Q: What does ML-r2SCAN give for a CaIr electrode on SiO₂ (remark: a learned potential made the glass)?
A: The rigid work of separation is 1.94 J m⁻².

Q: What does ML-r2SCAN give for a crystalline Y electrode on HfSiO₄ (remark: a learned potential made the glass)?
A: The rigid work of separation is 3.64 J m⁻².

Task: estimate the ML-r2SCAN result for a Sc₃Sr electrode on HfO₂, with 2 interfacial O atoms per nm² (remark: a learned potential made the glass).
Answer: rigid work of separation 3.74 J m⁻²

Task: estimate the ML-r2SCAN result for a largely disordered IrTi electrode on SiO₂ (remark: a learned potential made the glass).
Answer: rigid work of separation 2.87 J m⁻²

Task: estimate the ML-r2SCAN result for a crystalline OsC electrode on HfO₂, with 4.5 interfacial O atoms per nm² (remark: a learned potential made the glass).
Answer: rigid work of separation 2.79 J m⁻²

Task: estimate the ML-r2SCAN result for a crystalline SrAlC₂ electrode on HfO₂ (remark: a learned potential made the glass).
Answer: rigid work of separation 2.66 J m⁻²

Q: What does ML-r2SCAN give for a Mo₃Ir electrode on ZrO₂ (remark: a learned potential made the glass)?
A: The rigid work of separation is 3.03 J m⁻².

Task: estimate the ML-r2SCAN result for PtMn on amorphous ZrO2 with 4.5 O/nm² between them (remark: a learned potential made the glass).
Answer: rigid work of separation 3.01 J m⁻²

Task: estimate the ML-r2SCAN result for a Cd₃Ti electrode on SiO₂ (remark: a learned potential made the glass).
Answer: rigid work of separation 0.29 J m⁻²

Task: estimate the ML-r2SCAN result for MnTi on amorphous ZrO2 with 2 O/nm² between them (remark: a learned potential made the glass).
Answer: rigid work of separation 4.12 J m⁻²

Q: What does ML-r2SCAN give for an AuHf electrode on HfO₂, with 7 interfacial O atoms per nm² (remark: a learned potential made the glass)?
A: The rigid work of separation is 4.23 J m⁻².

Q: What does ML-r2SCAN give for Bi3Hf on amorphous HfSiO4 with 2 O/nm² between them (remark: a learned potential made the glass)?
A: The rigid work of separation is 1.14 J m⁻².

Task: estimate the ML-r2SCAN result for a BeTa electrode on HfO₂ (remark: a learned potential made the glass).
Answer: rigid work of separation 3.32 J m⁻²

Q: What does ML-r2SCAN give for a largely disordered Re₃Y electrode on ZrO₂, with 4.5 interfacial O atoms per nm² (remark: a learned potential made the glass)?
A: The rigid work of separation is 4.01 J m⁻².

Q: What does ML-r2SCAN give for an Ag₃Hf electrode on ZrO₂ (remark: a learned potential made the glass)?
A: The rigid work of separation is 1.70 J m⁻².

Task: estimate the ML-r2SCAN result for a Ti₃Sr electrode on Al₂O₃ (remark: a learned potential made the glass).
Answer: rigid work of separation 2.57 J m⁻²

Q: What does ML-r2SCAN give for a Ni₃Cd electrode on HfO₂ (remark: a learned potential made the glass)?
A: The rigid work of separation is 1.07 J m⁻².

Q: What does ML-r2SCAN give for Mn3Zr on amorphous ZrO2 (remark: a learned potential made the glass)?
A: The rigid work of separation is 3.62 J m⁻².

Q: What does ML-r2SCAN give for a W₃V electrode on Al₂O₃ (remark: a learned potential made the glass)?
A: The rigid work of separation is 2.61 J m⁻².

Task: estimate the ML-r2SCAN result for Ta3Co on amorphous HfSiO4 with 7 O/nm² between them (remark: a learned potential made the glass).
Answer: rigid work of separation 1.60 J m⁻²

Q: What does ML-r2SCAN give for a Ta₃Zr electrode on Al₂O₃ (remark: a learned potential made the glass)?
A: The rigid work of separation is 3.30 J m⁻².

Task: estimate the ML-r2SCAN result for Hf3Sc on amorphous ZrO2 (remark: a learned potential made the glass).
Answer: rigid work of separation 4.57 J m⁻²

Task: estimate the ML-r2SCAN result for an Ir₃Zn electrode on Al₂O₃ (remark: a learned potential made the glass).
Answer: rigid work of separation 1.40 J m⁻²

Task: estimate the ML-r2SCAN result for a FeRu electrode on SiO₂ (remark: a learned potential made the glass).
Answer: rigid work of separation 0.94 J m⁻²

Q: What does ML-r2SCAN give for crystalline Ir3Ag on amorphous ZrO2 with 4.5 O/nm² between them (remark: a learned potential made the glass)?
A: The rigid work of separation is 2.03 J m⁻².

Task: estimate the ML-r2SCAN result for AlLa on amorphous SiO2 (remark: a learned potential made the glass).
Answer: rigid work of separation 2.12 J m⁻²

Task: estimate the ML-r2SCAN result for a Pt₃Ni electrode on SiO₂ (remark: a learned potential made the glass).
Answer: rigid work of separation 0.53 J m⁻²

Task: estimate the ML-r2SCAN result for a crystalline Sc electrode on ZrO₂ (remark: a learned potential made the glass).
Answer: rigid work of separation 5.22 J m⁻²

Task: estimate the ML-r2SCAN result for a crystalline TiVN₂ electrode on HfSiO₄, with 4.5 interfacial O atoms per nm² (remark: a learned potential made the glass).
Answer: rigid work of separation 2.47 J m⁻²

Task: estimate the ML-r2SCAN result for a HfIn electrode on HfO₂, with 4.5 interfacial O atoms per nm² (remark: a learned potential made the glass).
Answer: rigid work of separation 3.34 J m⁻²

Task: estimate the ML-r2SCAN result for InAl on amorphous Al2O3 (remark: a learned potential made the glass).
Answer: rigid work of separation 0.96 J m⁻²

Q: What does ML-r2SCAN give for a crystalline WOs electrode on HfO₂, with 2 interfacial O atoms per nm² (remark: a learned potential made the glass)?
A: The rigid work of separation is 2.76 J m⁻².